Values estimated by a neural network for possibly hypothetical materials (not simulated directly):

Compound & Space group & Method & Interband imaginary permittivity ε″ at 0.5 eV \\
\hline
LaPdAuAl$_2$ & I$\bar{4}$m2, #119 & ML-DFT-r2SCAN & 75 \\
CaIrZnY & Cm, #8 & ML-DFT-r2SCAN & 64 \\
ScMo$_2$B$_6$ & P6/mmm, #191 & ML-DFT-r2SCAN & 60 \\
SrRh$_3$Si$_2$ & P6/mmm, #191 & ML-DFT-r2SCAN & 25.9 \\
Ba$_8$ZnGa$_3$Cu$_4$ & P$\bar{4}$2$_1$m, #113 & ML-DFT-r2SCAN & 48 \\
LaTi$_2$Sn & Cmcm, #63 & ML-DFT-r2SCAN & 32.5 \\
GeNbPd$_6$ & I4mm, #107 & ML-DFT-r2SCAN & 37.8 \\
Ca$_4$V$_7$Ge$_6$ & Im$\bar{3}$m, #229 & ML-DFT-r2SCAN & 28.9 \\
PrCuBi$_2$ & P4/nmm, #129 & ML-DFT-r2SCAN & 36.9 \\
TiNiSb$_2$ & Cmcm, #63 & ML-r²SCAN+rVV10 & 48 \\
Si$_2$MoMn & P4/mmm, #123 & ML-DFT-r2SCAN & 42.5 \\
Sr$_7$LiGdGa$_7$Rh$_7$ & P4mm, #99 & ML-DFT-r2SCAN & 40.9 \\
La8Y8Ir9Rh3 & R-3m & ML-DFT-r2SCAN & 54 \\
La$_8$SiGe$_4$S$_3$ & R$\bar{3}$m, #166 & ML-r²SCAN+rVV10 & 22.4 \\
Yb$_2$Sn$_3$SeS$_5$ & P1, #1 & ML-r²SCAN+rVV10 & 15.7 \\
Y$_3$RhGa$_3$Si$_2$ & P$\bar{6}$2m, #189 & ML-DFT-r2SCAN & 9.9 \\
BaAuGa & Imm2, #44 & ML-DFT-r2SCAN & 41.0 \\
Fe$_{12}$AuSn$_3$ & I4/m, #87 & ML-DFT-r2SCAN & 66 \\
Sr$_2$ZrPt & Amm2, #38 & ML-r²SCAN+rVV10 & 43.7 \\
Mg2Pd3Pt3 & Pmmm & ML-DFT-r2SCAN & 70 \\
TiMnPt$_6$ & P4/mmm, #123 & ML-DFT-r2SCAN & 37.8 \\
Ta$_2$Nb$_5$Au & I4/mmm, #139 & ML-DFT-r2SCAN & 112 \\
Sr3Co4Sn4 & I-43m & ML-DFT-r2SCAN & 38.8 \\
SrYNiAgTe$_3$Se & P6$_3$mc, #186 & ML-r²SCAN+rVV10 & 7.9 \\